ML estimates (not first-principles results)

Crystal & Space group & System & Functional & Remark & Charge-state transition level (+1/0) referenced to the VBM [eV] \\
\hline
BaZnGe$_{2}$As$_{4}$ & I$\bar{4}$, No. 82 & lanthanum replacing barium & ML-HSE06 hybrid DFT & further charges may be stable & 0.52 \\
BaPrZn3Sb2P3 & P21/c & O on P's site & ML-r2SCAN with HSE06 band edges & further charges may be stable; 4f levels left out & 0.34 \\
Sr$_{4}$Nb$_{2}$O$_{9}$ & P6$_{3}$/m, No. 176 & iron replacing niobium & ML-r2SCAN with HSE06 band edges & further charges may be stable & 1.17 \\
Ca$_{6}$Sn$_{2}$AsP & P2$_{1}$/c, No. 14 & nickel replacing calcium & ML-HSE06 hybrid DFT & further charges may be stable & 0.24 \\
Pr$_{2}$(HPO$_{3}$)$_{3}$·H$_{2}$O & P2$_{1}$/c, No. 14 & zirconium replacing praseodymium & ML-DD-RSH-CAM & further charges may be stable; 4f levels left out & 6.41 \\
MoCoGa & F$\bar{4}$3m, No. 216 & molybdenum vacancy & ML-r2SCAN with HSE06 band edges & further charges may be stable & 0.45 \\
RbCuHfSe3 & P21/m & interstitial Cu & ML-HSE06 hybrid DFT & further charges may be stable & 1.22 \\
C$_{4}$H$_{6}$F$_{4}$O$_{2}$ & P$\bar{3}$m1, No. 164 & tungsten replacing oxygen & ML-HSE06 hybrid DFT & further charges may be stable & 3.49 \\
roterbärite (BiCuPdSe$_{3}$) & - & hydrogen interstitial defect & ML-HSE06 hybrid DFT & further charges may be stable & 0.92 \\
Zn4SrP8 & I41/a & S on P's site & ML-r2SCAN with HSE06 band edges & further charges may be stable & 1.50 \\
NaCeTe$_{2}$ & R$\bar{3}$m, No. 166 & tellurium-on-sodium antisite & ML-HSE06 hybrid DFT & further charges may be stable & 0.91 \\
CaO & Fm$\bar{3}$m, No. 225 & oxygen vacancy & ML-r2SCAN meta-GGA & further charges may be stable & 3.81 \\
Sc$_{2}$S$_{3}$ & Fddd, No. 70 & fluorine replacing sulfur & ML-r2SCAN with HSE06 band edges & further charges may be stable & 1.98 \\
Ba$_{4}$Bi$_{2}$O & I4mm, No. 107 & fluorine replacing oxygen & ML-r2SCAN+rVV10 with HSE06 band edges & further charges may be stable & 1.05 \\
Ca3AlP3 & Pnma & P vacancy & ML-DD-RSH-CAM & further charges may be stable & 1.63 \\
BeSiTe$_{6}$As$_{6}$ & P6$_{3}$, No. 173 & arsenic-on-silicon antisite & ML-r2SCAN with HSE06 band edges & further charges may be stable & 0.43 \\